Al13Mo2 (#2)
functional: ML-r2SCAN meta-GGA
lowest plasma frequency: 2.7 eV

Ag6Ga6Ir4U (#65)
functional: ML-r2SCAN meta-GGA
lowest plasma frequency: 2.4 eV

Fe4La4RhSn4Y4Zn (#166)
functional: ML-r2SCAN meta-GGA
lowest plasma frequency: 1.3 eV

Al9Co3Ge (#194)
functional: ML-r2SCAN meta-GGA
lowest plasma frequency: 3.0 eV

O3PdZn3 (#44)
functional: ML-r2SCAN meta-GGA
lowest plasma frequency: 0.4 eV

Pd3VY2 (#194)
functional: ML-r2SCAN meta-GGA
lowest plasma frequency: 2.1 eV

Mg3Ni2Y3 (#12)
functional: ML-r2SCAN meta-GGA
lowest plasma frequency: 2.6 eV

CaGe2Y (#63)
functional: ML-r2SCAN meta-GGA
lowest plasma frequency: 1.7 eV